{"compound": "hexagonal BN (0001)/Sb₂Se₃ (100) heterojunction", "method": "ML-r²SCAN+rVV10 with HSE06 band edges", "valence offset (film less substrate) [eV]": -1.34}
{"compound": "Ba₂Au₂P", "space_group": "P3m1", "method": "ML-r2SCAN meta-GGA", "predicted band gap [eV]": 0.00}
{"compound": "La₂AgInS₅", "space_group": "Cmc2₁", "method": "ML-r2SCAN meta-GGA", "predicted band gap [eV]": 1.40}
{"compound": "Nb", "system": "dilute Ru dopant", "method": "ML-r2SCAN meta-GGA", "heat of solution from its element [eV]": -1.14}
{"compound": "Na(110) on LaPO4(001) (monazite structure)", "method": "ML-r²SCAN+rVV10", "remark": "this method failed a lab check", "work of separation [J/m²]": 0.53}
{"compound": "amorphous ZrO₂ with a Hf₃Ru metal gate", "method": "ML-r2SCAN meta-GGA", "remark": "a learned potential made the glass; this method failed a lab check", "effective work function [eV]": 3.69}
{"compound": "Tl₆O(SeO₃)₂", "space_group": "R3̄m", "method": "ML-DD-r²SCANH with spin-orbit coupling", "predicted band gap [eV]": 2.05}
{"compound": "Mg2SiTeAsP", "space_group": "I-42d", "system": "(110) surface", "method": "ML-r²SCAN+rVV10", "ionization potential [eV]": 5.57}
{"compound": "amorphous W48Fe23Mg16P13", "method": "ML-r2SCAN meta-GGA", "remark": "a learned potential made the glass", "density [g/cm³]": 11.95}
{"compound": "amorphous Al76Sr24 oxynitride with 50% N", "method": "ML-r²SCAN with HSE06's shift", "remark": "a learned potential made the glass; this method failed a lab check", "predicted Tauc gap [eV]": 3.77}
{"compound": "MnTe2O5", "space_group": "P42/nbc", "system": "(110) surface, from the bulk band edges", "method": "ML-r²SCAN+U", "ionization potential [eV]": 5.50}
{"compound": "Sm3GaS6", "space_group": "Cmc21", "system": "(010) surface, from the bulk band edges", "method": "ML-r2SCAN meta-GGA", "remark": "4f levels left out", "ionization potential [eV]": 6.99}
{"compound": "Pnma CoB(001) on P4/nmm Ba2OTe(001)", "method": "ML-r²SCAN+rVV10 with HSE06 band edges", "remark": "this method failed a lab check", "electron barrier [eV]": 0.66}
{"compound": "ScP₂Se₂(105) surface", "space_group": "I4/mmm", "method": "ML-r2SCAN meta-GGA", "work function [eV]": 5.02}
{"compound": "Hf₃Ti₃Ge₂B", "space_group": "P6̄2m", "system": "Bᵢ migration, path: the easiest", "method": "ML-r²SCAN on a learned potential's paths", "migration barrier [eV]": 1.24}
{"compound": "Hf₂PtAl₃(202̄3) surface", "space_group": "P6₃/mmc", "method": "ML-r2SCAN meta-GGA", "surface energy [J/m2]": 2.05}